Machine-learned estimates follow: all values approximate what the named method would give, and none is a calculation or measurement. Some random noise has been added.

The value we adopt for the ML-estimated HSE06 binding energy (positive if they attract) (between neutral defects) of H on O's site next to Sb on In's site in InGaZnO4 (P2/m, an ordered alloy) is about 0.47 eV.
Method: ML-estimated r2SCAN; property: bulk-to-interface transfer energy (dopant energy at the best interface site minus that in the semiconductor); structure: the Ru interstitial at the buried interface of Er$_{5}$Si$_{3}$-covered silicon (001) (remark: an idealized interface); value: about -2.8 eV.
ML-estimated HSE06 predicts the binding energy (energy cost of separating the pair) for neutral pair from neutral constituents for the Sb–Sc complex (Sb(O)–Scᵢ) in α-stannous oxide (#129) to be about 0.3 eV.
In ML-estimated HSE06, the E$_b$ (isolated defects minus complex) for neutral defects associated with a complex of a substitutional Mg atom and a substitutional C atom in α-Ge is 1.16 eV.
